1. amorphous Al/In-doped BaO (18 cation % Al and 3 cation % In): ML-r2SCAN with HSE06's shift (remark: a learned potential made the glass; this method failed a lab check) estimated E<sub>g</sub> (Tauc) 3.86 eV
2. Bi<sub>6</sub>RuO<sub>11</sub> (space group Pm, #6): ML-r2SCAN+U m<sub>h</sub> 6.0 mₑ
3. (103) Be<sub>4</sub>P<sub>2</sub>Te surface (space group I-4m2, #119), from the bulk band edges: ML-r2SCAN+rVV10 ionization potential (IP) 4.96 eV
4. Ta<sub>6</sub>CIn<sub>2</sub> (space group P-62m, #189): ML-r2SCAN shear modulus μ 79 GPa
5. SrIn<sub>2</sub>S<sub>4</sub> (space group Cmcm, #63), indium-site ruthenium, in the growth that favours it most: ML-r2SCAN+rVV10 with HSE06 band edges (remark: further charges may be stable) formation energy with the Fermi level at midgap 0.87 eV
6. HfOs on GaN(0001): ML-r2SCAN with HSE06 band edges (remark: this method failed a lab check) n-SBH 0.60 eV
7. (0001) ZnSn(InO<sub>3</sub>)<sub>2</sub> surface (space group R-3, #148): ML-r2SCAN+rVV10 ionization potential (IP) 7.17 eV
8. BaTiO<sub>3</sub>/LaScO<sub>3</sub> on a (001) CaTiO<sub>3</sub> substrate: an ML model of a dielectric-dependent hybrid + SOC (remark: this method failed a lab check) valence band lineup (BaTiO<sub>3</sub> measured from LaScO<sub>3</sub>) 0.13 eV